Estimates, from a fitted model

# ML-estimated volume per atom [Å³ per atom]; ML-estimated enthalpy of formation [eV/atom]; ML-estimated Debye temperature [kelvins]; ML-estimated highest phonon frequency [cm-1]; ML-estimated bulk modulus K [GPa]
MgLi2H20S2O18 | 9.1, -1.36, 406, 3397, 25.4
CaGeP1.85V0.15O8 | 11.6, -2.61, 571, 1203, 91
C2/m Ho6In23Rh8.4Ni3.6 | 19.8, -0.57, 252, 232, 105
CdBi2Na3Eu3S10 | 24, -1.37, 222, 310, 44.8
RbPbO3 | 17.3, -1.24, 236, 611, 52
Bi3Tm5 | 28, -0.83, 187, 157, 64
HgCaBr3 | 31, -1.59, 132, 231, 20.9
Ba0.491Eu0.51TiO2.87 | 12.5, -3.45, 477, 655, 154
Hg3WPb2O8 | 16.2, -1.24, 173, 847, 53
NbHfCrO6 | 11.3, -3.05, 536, 856, 191
Al3P3Cl9C3SO14 | 19.8, -1.87, 249, 1866, 14.3
PbLa6Br10 | 34, -2.00, 161, 204, 27.5
Zr4Ga2Cu2O13 | 11.8, -2.82, 485, 776, 157
ErRbK2F6 | 19.2, -3.57, 268, 476, 33.0
Zr4NiPH6C2S | 11.0, -0.83, 477, 1643, 111
Te6WICl6 | 31, -0.47, 142, 346, 17.6